Calculated results with some random noise added

{"compound": "4H-SiC", "system": "pair made of a Cl atom occupying a C lattice site and a vanadium atom occupying a Si lattice site", "method": "approximate HSE06", "ε(+3/+2) − Ev [eV]": 0.73}
{"compound": "rutile SnO2", "system": "complex of a Ga atom occupying a Sn site and a vacant O site", "method": "approximate HSE06", "binding energy of the complex formed via Ga_Sn(-1) + v_O(+2) → Ga_Sn–v_O(+1) [eV]": 1.35}
{"compound": "orthorhombic Si2N2O", "system": "interstitially diffusing Ca, q = +2", "method": "approximate r2SCAN", "kinetic barrier to long-range diffusion (along [0 0 1]) [eV]": 1.12}
{"compound": "wurtzite GaN", "space_group": "P63mc", "system": "indium on the gallium site next to a missing nitrogen atom", "method": "approximate HSE06", "binding energy in the neutral charge state [eV]": 0.6}